Learned estimates of DFT results (not calculations)

| formula | space group | method | bulk modulus [GPa] |
|---|---|---|---|
| Ca2TeSO6 | No. 2 | ML-r2SCAN | 49 |
| La4CoGeRu2 | No. 123 | ML-r2SCAN | 74 |
| AgVMoTeO8 | No. 2 | ML-r2SCAN | 39 |
| YGa3Bi | P63/mmc | ML-r2SCAN | 61 |